Estimates from a network trained on simulations for possibly hypothetical materials (not calculations)

ML-r²SCAN run on a-ZrO2-SiO2-HfO2 (molar ratio 49:45:6) (remark: a learned potential made the glass) finished: static relative permittivity = 11.7
ML-r²SCAN run on a-SiO2-ZnO-Ga2O3 (molar ratio 49.7:44.4:5.8) (remark: a learned potential made the glass) finished: static relative permittivity = 7.5
ML-r²SCAN run on amorphous Zr70Fe30 oxide (remark: a learned potential made the glass) finished: static relative permittivity = 22.0
ML-r²SCAN run on a-B2O3-K2O (molar ratio 82:18) (remark: a learned potential made the glass) finished: static relative permittivity = 4.97
ML-r²SCAN run on a-La2O3-TiO2-GeO2-Ta2O5 (molar ratio 34.2:52.1:11:2.7) (remark: a learned potential made the glass) finished: static relative permittivity = 22.6
ML-r²SCAN run on amorphous Al63Si37 oxide (remark: a learned potential made the glass) finished: static relative permittivity = 6.54
ML-r²SCAN run on a-Ta2O5-Bi2O3-HfO2-TiO2 (molar ratio 49.2:17.5:25:8.3) (remark: a learned potential made the glass) finished: static relative permittivity = 21.3
ML-r²SCAN run on a-WO3-TeO2-In2O3-SiO2 (molar ratio 35:27.1:13:24.9) (remark: a learned potential made the glass) finished: static relative permittivity = 11.3
ML-r²SCAN run on a-SiO2-B2O3-TiO2 (molar ratio 81.9:6.4:11.7) (remark: a learned potential made the glass) finished: static relative permittivity = 4.27
ML-r²SCAN run on amorphous Zr83H17 at 2.041 g/cm³ (remark: a learned potential made the glass) finished: static relative permittivity = 16.4
ML-r²SCAN run on amorphous Si32C17H20N31 at 2.388 g/cm³ (remark: a learned potential made the glass) finished: static relative permittivity = 7.05
ML-r²SCAN run on amorphous Al37La22Zr22Ba19 oxide (remark: a learned potential made the glass) finished: static relative permittivity = 16.0